Machine-learning estimates, not calculations

Calculations on a complex of a cobalt atom at an interstitial site and an extra, interstitial fluorine atom in 3C-SiC [F-43m] with estimated HSE06 yield a binding energy of the neutral pair of 3.08 eV.